compound & symmetry & system & theory & result \\
\hline
rhombohedral Ni$_3$Mn$_3$Lu$_6$Ba$_2$O$_{22}$ & R3m & neutral oxygen vacancy & ML-r²SCAN & change of the net moment by a vacancy 1.944 μB \\
orthorhombic GaAuPtSi & Pmn2$_1$ & - & ML-r²SCAN & width of hyperbolic range 0.000 eV \\